At the ML-r2SCAN level, ZrCuAl₄ (No. 139) shows a B0 of 113 GPa. At the ML-r2SCAN level, BaSrCaWO6 (P222) shows a B0 of 123 GPa.